Task: estimate the ML-DFT (r2SCAN) result for Sr3SO6 in R-3.
Answer: elastic constant (C44) 35.2 GPa

Task: estimate the ML-DFT (r2SCAN) result for SnSi31O64 in C2.
Answer: elastic constant (C44) 40.3 GPa

Q: What does ML-r2SCAN+U give for Ni2MnV3(PS4)6 in P1?
A: The elastic constant (C44) is 15.4 GPa.

Q: What does ML-DFT (r2SCAN) give for Tb3Ho2Zr5Cu5 in P4/mmm?
A: The elastic constant (C44) is 36.4 GPa.